Estimated by a model fitted to DFT

quartz (SiO2) (space group P3221, trigonal), Br_O-Fe_i associate; ML-estimated HSE06 (remark: shallow levels aren't counted); transition level above valence band (+2/+1): 2.65 eV
A-type La2O3, As_O-F_O associate; estimated HSE06 (remark: shallow levels aren't counted); transition level above valence band (+6/+4): 1.63 eV